Estimates from a network trained on simulations for real and hypothetical materials (not first-principles results)

compound	space group	method	average electron effective mass [m_e]
Ba3PdSb2	Pnma	ML-r2SCAN+rVV10	0.7